monoclinic Ni<sub>3</sub>Sn<sub>4</sub> (100) on a hexagonal AlN (10-10) substrate, fit 2
functional: ML-r2SCAN+rVV10 with HSE06 band edges
remark: this method failed a lab check
Schottky barrier Φ<sub>n</sub>: 3.04 eV

triclinic B<sub>5</sub>N<sub>5</sub>O<sub>36</sub> [P1]
functional: ML-DFT (r2SCAN)
enthalpy of formation: -0.66 eV atom⁻¹

amorphous N52La43O5 at 2.909 g/cm³
functional: ML-r2SCAN+rVV10
remark: a learned potential made the glass
tensile modulus: 116 GPa

hexagonal MgB<sub>2</sub> (10-10)/olivine-type Ca<sub>2</sub>GeO<sub>4</sub> (100)
functional: ML-r2SCAN+rVV10
remark: this method failed a lab check
work of separation: 1.48 J m⁻²